Neural-network predictions for real and hypothetical materials (not simulated directly).

MgCdS2 (R3m), Cd and Mg on each other's sites, charge: 0 / ML-r2SCAN+rVV10 / formation energy of a pair of neighbouring anti-site defects: -0.08 eV
BiTa3O9 (Pnma, no. 62), Ta–Bi antisite pair, charge: 0 / ML-r²SCAN / formation energy of a pair of neighbouring anti-site defects: 3.25 eV
ZrCo2Ge2 (I4/mmm, no. 139), Co–Ge antisite pair, charge: 0 / ML-r²SCAN / formation energy of a pair of neighbouring anti-site defects: 2.32 eV
Be2VN3 (C2/c, no. 15), Be–V antisite pair, charge: 0 / ML-r²SCAN / formation energy of a pair of neighbouring anti-site defects: 1.42 eV
ScTi6Si2 (I41/acd, no. 142), Si–Ti antisite pair, charge: 0 / ML-r²SCAN / formation energy of a pair of neighbouring anti-site defects: 1.68 eV
CoPdO4 (P21/c), Pd and Co on each other's sites, charge: 0 / ML-r2SCAN+U / formation energy of a pair of neighbouring anti-site defects: 0.15 eV
niobium dicarbide (NbC2) (P6/mmm, no. 191), C–Nb antisite pair, charge: 0 / ML-r²SCAN / formation energy of a pair of neighbouring anti-site defects: 10.55 eV
Er3GaS6 (Pnnm, no. 58), Er–Ga antisite pair, charge: 0 / ML-r²SCAN / formation energy of a pair of neighbouring anti-site defects: 2.03 eV
Hf2GeSi3 (Pmmn, no. 59), Ge–Si antisite pair, charge: 0 / ML-r²SCAN / formation energy of a pair of neighbouring anti-site defects: -0.05 eV
Ca4YSn8Ge8Pd (R3), Sn and Ge on each other's sites, charge: 0 / ML-r²SCAN / formation energy of a pair of neighbouring anti-site defects: -0.12 eV
Y3SrIn5 (P-62m), In and Sr on each other's sites, charge: 0 / ML-r²SCAN / formation energy of a pair of neighbouring anti-site defects: 1.92 eV
CuZn2ScO4 (P-3m1, no. 164), Cu–Zn antisite pair, charge: 0 / ML-r²SCAN / formation energy of a pair of neighbouring anti-site defects: 0.80 eV
BaAu2Se2 (I41/amd, no. 141), Au–Ba antisite pair, charge: 0 / ML-r2SCAN+rVV10 / formation energy of a pair of neighbouring anti-site defects: 2.21 eV
ThNiPb (P63mc, no. 186), Pb–Ni antisite pair, charge: 0 / ML-r²SCAN / formation energy of a pair of neighbouring anti-site defects: 2.28 eV
Au2In (Pnma, no. 62), In–Au antisite pair, charge: 0 / ML-r²SCAN / formation energy of a pair of neighbouring anti-site defects: 0.63 eV
In2GaAs2 (C2/m, no. 12), In–As antisite pair, charge: 0 / ML-r²SCAN / formation energy of a pair of neighbouring anti-site defects: 1.28 eV
ZnNiW2O8 (P2/c, no. 13), Zn–Ni antisite pair, charge: 0 / ML-r²SCAN / formation energy of a pair of neighbouring anti-site defects: 0.33 eV
MgNi3Sb8O24 (Cc), Sb and Mg on each other's sites, charge: 0 / ML-r²SCAN / formation energy of a pair of neighbouring anti-site defects: 1.26 eV
Ba3PtAs (P21/c, no. 14), Ba–Pt antisite pair, charge: 0 / ML-r²SCAN / formation energy of a pair of neighbouring anti-site defects: 3.35 eV
Mg6HfO8 (Fm-3m), Mg and Hf on each other's sites, charge: 0 / ML-r²SCAN / formation energy of a pair of neighbouring anti-site defects: 0.90 eV
HgInAlSe4 (P21/c, no. 14), Al–In antisite pair, charge: 0 / ML-r2SCAN+rVV10 / formation energy of a pair of neighbouring anti-site defects: 0.10 eV
Ag3Zn (Pmmn, no. 59), Ag–Zn antisite pair, charge: 0 / ML-r²SCAN / formation energy of a pair of neighbouring anti-site defects: 0.05 eV
Co5AlB4 (Pmmm, no. 47), Al–B antisite pair, charge: 0 / ML-r²SCAN / formation energy of a pair of neighbouring anti-site defects: 1.80 eV
Cu2Be (Fd-3m), Cu and Be on each other's sites, charge: 0 / ML-r²SCAN / formation energy of a pair of neighbouring anti-site defects: 0.25 eV
W3MoSe8 (P-6m2), Mo and W on each other's sites, charge: 0 / ML-r2SCAN+rVV10 / formation energy of a pair of neighbouring anti-site defects: -0.04 eV
CuZnTi(PO4)3 (R3c, no. 161), Cu–Ti antisite pair, charge: 0 / ML-r²SCAN / formation energy of a pair of neighbouring anti-site defects: 0.18 eV
Ni3NbO6 (P21/c, no. 14), Nb–O antisite pair, charge: 0 / ML-r2SCAN+U / formation energy of a pair of neighbouring anti-site defects: 9.11 eV
La7YRh4Se4 (P-1, no. 2), Se–Rh antisite pair, charge: 0 / ML-r²SCAN / formation energy of a pair of neighbouring anti-site defects: 1.48 eV
Ru2AlSn (Fm-3m, no. 225), Al–Sn antisite pair, charge: 0 / ML-r²SCAN / formation energy of a pair of neighbouring anti-site defects: 0.22 eV
Nb4NiGa (P4/mcc, no. 124), Ga–Ni antisite pair, charge: 0 / ML-r²SCAN / formation energy of a pair of neighbouring anti-site defects: 0.52 eV
Bi2GeSe4 (R-3m), Bi and Ge on each other's sites, charge: 0 / ML-r2SCAN+rVV10 / formation energy of a pair of neighbouring anti-site defects: 0.03 eV
MnBi (P4/nmm), Bi and Mn on each other's sites, charge: 0 / ML-r2SCAN+rVV10 / formation energy of a pair of neighbouring anti-site defects: 2.20 eV